* monoclinic MoSiSb (#8): ML-r2SCAN incompressibility 142 GPa
* a-Ag-S-Zr (26 at.% S and 25 at.% Zr, balance Ag): ML-r²SCAN+rVV10 (remark: a learned potential made the glass) elastic modulus 67 GPa
* TcSi on a HfO2 substrate, with 7 O/nm² at the interface: ML-r2SCAN (remark: a learned potential made the glass; this method failed a lab check) Φm,eff 4.53 eV
* rhombohedral Ba3Bi4Mo2O18 (#160): ML-r²SCANh static dielectric constant ε0 23.1
* SZrTiPd4As4 (Pm): ML-HSE06 estimated VBM–CBM gap 0.00 eV
* triclinic C14H11ClN2OS (#2): ML-r2SCAN direction-averaged coefficient of linear thermal expansion (CLTE) at room temperature 21.7 ×10⁻⁶ K⁻¹
* Cs6Am3Tl5VF13 (Fdd2): ML-r2SCAN formation enthalpy -2.58 eV per atom
* tetragonal K2NiSnSe4 (#140): ML-r2SCAN modulus of rigidity 13.8 GPa
* a-Se-Al (5 at.% Al, balance Se): ML-r2SCAN (remark: a learned potential made the glass) total dielectric constant (electronic + ionic) 8.3
* tetragonal KC4O2F2 (#123): ML-HSE06 estimated VBM–CBM gap 4.13 eV
* triclinic RbIn2Co2Se5(110) surface (#2): ML-r²SCAN+rVV10 specific surface energy 0.41 J m⁻²
* amorphous titanium tungsten oxide (W/(Ti+W) = 0.46): ML-r2SCAN (remark: a learned potential made the glass) total dielectric constant (electronic + ionic) 17.6
* monoclinic K2FeF4(10-2) surface (#14): ML-r2SCAN VBM depth below vacuum 2.63 eV
* hexagonal Y7Rh3 (#186), Y diffusion via vacancies, path: the easiest: ML-r²SCAN on a learned potential's paths migration barrier 0.57 eV
* tetragonal Ti3Ag4 (#139), Ag–Ti exchange defect, charge: 0: ML-r2SCAN swap energy ΔE_swap for two nearby atoms 1.37 eV
* β-Al0.25In0.25Ga1.5O3/β-(Al0.25Ga0.75)2O3 heterojunction, strained to β-Al1.5Ga0.5O3 (−201): an ML model of a dielectric-dependent hybrid+SOC (remark: this method failed a lab check) band offset VBM(first layer) − VBM(second layer) 0.22 eV